| crystal | functional | remark | result |
|---|---|---|---|
| amorphous Sc42Ta36Si22 oxide | ML-r2SCAN | a learned potential made the glass | estimated band gap including tail states 3.92 eV |
| BiOCl (001) deposited on SnO2 (101), coincidence cell 2 | ML-r2SCAN+rVV10 | this method failed a lab check | separation work 0.41 J m⁻² |